Values estimated by a neural network.

formula & symmetry & method & estimated band gap [eV] \\
\hline
Ta$_{5}$Nb$_{4}$AsSeS$_{8}$ & Pmma, #51 & ML-HSE06 hybrid DFT & 0.00 \\
RbKAgSeCl & Cmc21 & ML-DD-RSH-CAM with spin-orbit coupling & 2.32 \\
VO(SbO4) & P21/c & an ML model of an optimally tuned hybrid with spin-orbit coupling & 3.99 \\
Li2HgGeSe4 & I-4 & ML-HSE06 hybrid DFT & 2.36 \\
MnPdS & P2/m, #10 & ML-HSE06+D3 & 0.03 \\
AgMgF$_{5}$ & P$\bar{1}$, #2 & ML-HSE06 hybrid DFT & 2.89 \\
Ti$_{3}$Te$_{5}$ & Cmcm, #63 & ML-HSE06 hybrid DFT & 0.00 \\
K$_{2}$CaSiO$_{4}$ & P1, #1 & ML-HSE06 hybrid DFT & 5.35 \\
Rb$_{4}$CuGaS$_{4}$ & I222, #23 & ML-HSE06 hybrid DFT & 3.05 \\
LaAgSe2 & P3m1 & ML-HSE06 hybrid DFT & 2.56 \\
HCaCu$_{2}$Bi$_{2}$ & P$\bar{3}$m1, #164 & ML-HSE06 hybrid DFT & 0.00 \\
sodium yttrium sulfide & P4$_{1}$2$_{1}$2, #92 & ML-HSE06 with spin-orbit coupling & 3.27 \\
GaSi$_{4}$H$_{3}$Se & P2$_{1}$/m, #11 & ML-HSE06+D3 & 2.27 \\
La$_{3}$Sc$_{2}$AlO$_{9}$ & P2$_{1}$/c, #14 & ML-HSE06 hybrid DFT & 5.77 \\
Mn$_{4}$Ni$_{5}$Pt$_{4}$ & I4/m, #87 & ML-HSE06 hybrid DFT & 0.00 \\
La$_{15}$As$_{9}$P$_{4}$Se$_{11}$ & P6$_{3}$mc, #186 & ML-HSE06 hybrid DFT & 0.60 \\